Estimates for ideal, clean interfaces

Fm-3m Cu(110) on P63/mmc Hf(0001)
functional: ML-estimated r2SCAN+rVV10
interface separation energy: 3.83 J/m^2

Pnnm OsP2(010) on P3121 GeO2(10-10)
functional: ML-estimated r2SCAN+rVV10
interface separation energy: 2.24 J/m^2

rock-salt NaI (100)/defect chalcopyrite ZnIn$_2$Te$_4$ (100) interface
functional: ML-estimated r2SCAN+rVV10
interface separation energy: 0.14 J/m^2

cubic ScSe (100)/tetragonal Ba$_2$SnO$_4$ (001) interface
functional: ML-estimated r2SCAN+rVV10
remark: this method failed a lab check: work of separation
interface separation energy: 0.7 J/m^2

hexagonal Ta$_5$N$_6$ (0001)/trigonal Ag$_2$BaS$_2$ (0001) interface
functional: ML-estimated r2SCAN+rVV10
remark: this method failed a lab check: work of separation
interface separation energy: 1.98 J/m^2

monoclinic NbSe$_3$ (10$\bar{1}$)/trigonal SiTe$_2$ (10$\bar{1}$0) interface
functional: ML-estimated r2SCAN+rVV10
interface separation energy: 0.22 J/m^2

fcc Pb (111)/rhombohedral RbYS$_2$ (10$\bar{1}$4) interface
functional: ML-estimated r2SCAN+rVV10
remark: this method failed a lab check: work of separation
interface separation energy: 0.4 J/m^2

tetragonal TaP (101)/orthorhombic BaH$_2$ (001) interface
functional: ML-estimated r2SCAN+rVV10
remark: this method failed a lab check: work of separation
interface separation energy: 1.03 J/m^2

Pbca PdS2(001) on Fd-3m C(100)
functional: ML-estimated r2SCAN+rVV10
interface separation energy: 2.5 J/m^2

tetragonal Cu$_2$WS$_4$ (001)/trigonal Ag$_2$BaS$_2$ (0001) interface
functional: ML-estimated r2SCAN+rVV10
interface separation energy: 0.48 J/m^2

B2 ErMg (100)/tetragonal SrS$_2$ (001) interface
functional: ML-estimated r2SCAN+rVV10
remark: this method failed a lab check: work of separation
interface separation energy: 3.12 J/m^2

tetragonal Cr$_5$B$_3$ (112)/rhombohedral Ba$_2$NF (10$\bar{1}$4) interface
functional: ML-estimated r2SCAN+rVV10
remark: this method failed a lab check: work of separation
interface separation energy: 2.2 J/m^2

bcc Mo (110)/cubic HfRu (100) interface
functional: ML-estimated r2SCAN+rVV10
interface separation energy: 5.16 J/m^2

P21/m TaS3(10-2) on Fm-3m LaBi(100)
functional: ML-estimated r2SCAN+rVV10
interface separation energy: 0.71 J/m^2

TiO$_2$ (110) (P4$_2$/mnm)/monoclinic NdCuS$_2$ (001) interface
functional: ML-estimated r2SCAN+rVV10
interface separation energy: 0.8 J/m^2

hexagonal Al$_5$C$_3$N (0001)/orthorhombic LaInO$_3$ (100) interface
functional: ML-estimated r2SCAN+rVV10
interface separation energy: 1.35 J/m^2

hexagonal NbB$_2$ (0001)/cubic Li$_3$Sb (111) interface
functional: ML-estimated r2SCAN+rVV10
remark: this method failed a lab check: work of separation
interface separation energy: 1.65 J/m^2

orthorhombic Ru$_4$Si$_3$ (001)/orthorhombic Sr$_2$Sn (100) interface
functional: ML-estimated r2SCAN+rVV10
remark: this method failed a lab check: work of separation
interface separation energy: 1.76 J/m^2

hexagonal Nb$_2$AlC (0001)/Mn5Si3-type Y$_5$Si$_3$ (0001) interface
functional: ML-estimated r2SCAN+rVV10
interface separation energy: 3.43 J/m^2

pyrite-type PdSb$_2$ (100)/tetragonal CaO$_2$ (001) interface
functional: ML-estimated r2SCAN+rVV10
remark: this method failed a lab check: work of separation
interface separation energy: 1.14 J/m^2

cubic CdSe (100)/tetragonal ThOTe (001) interface
functional: ML-estimated r2SCAN+rVV10
interface separation energy: 0.43 J/m^2

hexagonal HfB$_2$ (10$\bar{1}$1)/rutile IrO$_2$ (110) interface
functional: ML-estimated r2SCAN+rVV10
interface separation energy: 3.57 J/m^2

P63/mmc Ti(10-10) on R-3m MoB2(10-14)
functional: ML-estimated r2SCAN+rVV10
interface separation energy: 5.32 J/m^2

orthorhombic Zr$_2$Se (010)/cubic Nb$_3$Pt (111) interface
functional: ML-estimated r2SCAN+rVV10
interface separation energy: 3.67 J/m^2